These calculated values have been blurred a little, so none is exact

According to approximate DFT-HSE06, Be on Al's site next to Ge on Al's site in wurtzite AlN (space group P63mc) has a binding energy (positive if they attract) (between neutral defects) of 5.08 eV.
According to approximate DFT-HSE06, the (Li$_\text{Zn}$–Li$_\text{Zn}$) defect complex in ZnSe has a binding energy (positive if they attract) (between neutral defects) of 0.32 eV.